Surrogate-model predictions for known or invented materials

With ML-r2SCAN with HSE06's shift, we obtain for (SiO2)0.652(B2O3)0.087(ZrO2)0.152(CaO)0.109 glass (remark: a learned potential made the glass; this method failed a lab check) a predicted Tauc band gap of 6.03 eV.